Properties predicted by machine learning for real and hypothetical materials (not first-principles results).

When the Ti_Sr defect in SrZn2(AsO4)2 (space group P21/c) (growth conditions most conducive to defect formation) is calculated with ML-r²SCAN with HSE06 band edges (remark: further charges may be stable), the formation energy with the Fermi level at midgap is 2.9 eV.
When the N_Te defect in Cu2CdSiTeSe3 (space group Cm) (growth conditions most conducive to defect formation) is calculated with ML-r²SCAN with HSE06 band edges (remark: further charges may be stable), the formation energy with the Fermi level at midgap is 2.9 eV.
We ran an ML model of the study of a defect (r²SCAN+rVV10, against HSE06's band edges) on the B_i defect in Pb2SbI (space group R-3m) (remark: further charges may be stable) and found that its energy of formation of the defect with the Fermi energy at the gap centre, in the growth limit that favours it is 2.9 eV.
When the Cu_i defect in SrCuAs (space group P63/mmc) (growth conditions most conducive to defect formation) is calculated with ML-r²SCAN with HSE06 band edges (remark: further charges may be stable), the formation energy with the Fermi level at midgap is 2.5 eV.
When the C_P defect in ordered Cd0.5Zn0.5GeP2 (space group I-4) is calculated with an ML model of the study of a defect (r²SCAN, against HSE06's band edges) (remark: further charges may be stable), the energy of formation of the defect with the Fermi energy at the gap centre, in the growth limit that favours it is 2.1 eV.
When the V_Mg defect in Mg2HgS3 (space group Fdd2) (growth conditions most conducive to defect formation) is calculated with ML-r²SCAN with HSE06 band edges (remark: further charges may be stable), the formation energy with the Fermi level at midgap is 2.0 eV.
We ran an ML model of the study of a defect (r²SCAN+rVV10, against HSE06's band edges, with one trapped carrier's self-interaction removed) on the Na_i defect in BaSn2S3 (space group P21/m) (remark: further charges may be stable) and found that its energy of formation of the defect with the Fermi energy at the gap centre, in the growth limit that favours it is 1.2 eV.
We ran ML-r²SCAN with HSE06 band edges on the Mg_Ge defect in Ag4MgGe2S7 (space group Cc) (growth conditions most conducive to defect formation) (remark: further charges may be stable) and found that its formation energy with the Fermi level at midgap is 1.3 eV.
When the Hg_Al defect in ordered Ga0.25Al0.75Sb (space group P-43m) is calculated with an ML model of the study of a defect (r²SCAN+rVV10, against HSE06's band edges) (remark: further charges may be stable), the energy of formation of the defect with the Fermi energy at the gap centre, in the growth limit that favours it is 0.5 eV.
We ran an ML model of the study of a defect (r²SCAN, against HSE06's band edges) on C on N's site in ZrPaN3 (space group Pnma) (remark: further charges may be stable) and found that its energy of formation of the defect with the Fermi energy at the gap centre, in the growth limit that favours it is 1.8 eV.
When a zinc atom occupying a boron lattice site in BN (boron nitride) (space group #216) (Δμ at the growth limit of lowest defect ΔH$_{f}$) is calculated with ML-r²SCAN with HSE06 band edges (remark: further charges may be stable), the formation energy with the Fermi level at midgap is 4.8 eV.
We ran ML-r²SCAN+rVV10 with HSE06 band edges on the Ni_Hg defect in ordered Hg0.5Cd0.5S (space group Pna21) (growth conditions most conducive to defect formation) (remark: further charges may be stable) and found that its formation energy with the Fermi level at midgap is 0.6 eV.
When the Cl_S defect in RbCuS (space group Pnma) (growth conditions most conducive to defect formation) is calculated with ML-r²SCAN+rVV10 with HSE06 band edges (remark: further charges may be stable), the formation energy with the Fermi level at midgap is 2.4 eV.
We ran ML-r²SCAN with HSE06 band edges on F on O's site in FrCdP3O9 (space group Cmmm) (in the growth that favours it most) (remark: further charges may be stable) and found that its formation energy with the Fermi level at midgap is 0.6 eV.
We ran ML-r²SCAN with HSE06 band edges on the Cu_i defect in C8H6N3NaO2 (space group P21) (growth conditions most conducive to defect formation) (remark: further charges may be stable) and found that its formation energy with the Fermi level at midgap is 1.9 eV.
When the Li_Mg defect in magnesium boron nitride (space group P4/mmm) is calculated with an ML model of the study of a defect (r²SCAN, against HSE06's band edges, with one trapped carrier's self-interaction removed) (remark: further charges may be stable), the energy of formation of the defect with the Fermi energy at the gap centre, in the growth limit that favours it is 0.4 eV.
We ran ML-r²SCAN with HSE06 band edges on the Tl_Cd defect in ordered Cd0.5Zn0.5S (space group Pmn21) (growth conditions most conducive to defect formation) (remark: further charges may be stable) and found that its formation energy with the Fermi level at midgap is 0.4 eV.
We ran ML-r²SCAN with HSE06 band edges on the Nb_Si defect in Cu2CdSiTe4 (space group Pmn21) (growth conditions most conducive to defect formation) (remark: further charges may be stable) and found that its formation energy with the Fermi level at midgap is 1.8 eV.
We ran ML-r²SCAN with HSE06 band edges on the La_Y defect in yttrium disilicate (space group C2/m) (growth conditions most conducive to defect formation) (remark: further charges may be stable) and found that its formation energy with the Fermi level at midgap is 0.4 eV.
When the V_S defect in Li2Mo3S4 (space group P-1) (growth conditions most conducive to defect formation) is calculated with ML-r²SCAN with HSE06 band edges (remark: further charges may be stable), the formation energy with the Fermi level at midgap is 1.7 eV.
When the Sn_Ca defect in CaCs2SnS4 (space group I222) (growth conditions most conducive to defect formation) is calculated with ML-r²SCAN+rVV10 with HSE06 band edges (remark: further charges may be stable), the formation energy with the Fermi level at midgap is 0.4 eV.
When the H_i defect in yttrium borate (space group C2/c) is calculated with an ML model of the study of a defect (r²SCAN, against HSE06's band edges) (remark: further charges may be stable), the energy of formation of the defect with the Fermi energy at the gap centre, in the growth limit that favours it is 1.8 eV.
When the Ce_Ca defect in calcium indate (space group C2/m) (growth conditions most conducive to defect formation) is calculated with ML-r²SCAN with HSE06 band edges (remark: further charges may be stable), the formation energy with the Fermi level at midgap is -1.5 eV.
We ran an ML model of the study of a defect (r²SCAN, against HSE06's band edges) on the Cu_i defect in ordered Si0.5Ge0.5 (space group F-43m) (remark: further charges may be stable) and found that its energy of formation of the defect with the Fermi energy at the gap centre, in the growth limit that favours it is 1.5 eV.
We ran ML-r²SCAN with HSE06 band edges on the Ho_Y defect in K3LaYLuTe6 (space group P63) (growth conditions most conducive to defect formation) (remark: further charges may be stable) and found that its formation energy with the Fermi level at midgap is -0.1 eV.
We ran ML-r²SCAN+rVV10 with HSE06 band edges on Br on Se's site in MgZnSe2 (space group R3m) (in the growth that favours it most) (remark: further charges may be stable) and found that its formation energy with the Fermi level at midgap is 0.0 eV.
When the Mo_W defect in tungsten diselenide (space group P63/mmc) (growth conditions most conducive to defect formation) is calculated with ML-r²SCAN+rVV10 with HSE06 band edges (remark: further charges may be stable), the formation energy with the Fermi level at midgap is 0.0 eV.
We ran ML-r²SCAN with HSE06 band edges on the Pt_P defect in CaCuP (space group P63/mmc) (growth conditions most conducive to defect formation) (remark: further charges may be stable) and found that its formation energy with the Fermi level at midgap is 1.4 eV.
We ran ML-r²SCAN with HSE06 band edges on Ni on In's site in InSbO4 (space group P21/c) (in the growth that favours it most) (remark: further charges may be stable) and found that its formation energy with the Fermi level at midgap is 1.2 eV.
We ran ML-r²SCAN+rVV10 with HSE06 band edges on the F_Se defect in Fe2W3SeS6O2 (space group P21) (growth conditions most conducive to defect formation) (remark: further charges may be stable) and found that its formation energy with the Fermi level at midgap is 1.6 eV.
We ran ML-r²SCAN with HSE06 band edges on As on Si's site in Ba2Si (space group Pnma) (in the growth that favours it most) (remark: further charges may be stable) and found that its formation energy with the Fermi level at midgap is -0.1 eV.
When the F_S defect in ordered MoSe0.5S1.5 (space group P3m1) (growth conditions most conducive to defect formation) is calculated with ML-r²SCAN+rVV10 with HSE06 band edges (remark: further charges may be stable), the formation energy with the Fermi level at midgap is 1.4 eV.